Estimates for ideal, clean interfaces

1. Pd(001) on CaWO4(112) (scheelite structure): estimated r²SCAN+rVV10 (remark: this method failed a lab check: a work of adhesion's change between two substrates) work of separation W_sep 0.87 J m-2
2. V₃Ge (111) with a LiTl (100) overlayer: estimated r²SCAN+rVV10 work of separation W_sep 2.3 J m-2
3. film of Mg (0001) on Al-ended LiAlO₂ (101) (γ-LiAlO2 structure): estimated r²SCAN+rVV10 (remark: this method failed a lab check: a work of adhesion's change between two substrates) work of separation W_sep 1.43 J m-2
4. Hf₂Ge (101) with a Ti₂GaC (0001) overlayer: estimated r²SCAN+rVV10 work of separation W_sep 3.64 J m-2
5. Al(111) on Sr-ended SrSnO3(010) (orthorhombic perovskite structure): estimated r²SCAN+rVV10 (remark: this method failed a lab check: a work of adhesion's change between two substrates) work of separation W_sep 1.28 J m-2
6. Pm-3m YZn(100) on Pm-3m TbZn(100): estimated r²SCAN+rVV10 work of separation W_sep 3.14 J m-2
7. Pm-3m YbIn(111) on Fm-3m ScAs(100): estimated r²SCAN+rVV10 work of separation W_sep 1.35 J m-2
8. P4/mmm NbIr(110) on P63/mmc Ti2AlC(0001): estimated r²SCAN+rVV10 work of separation W_sep 5.07 J m-2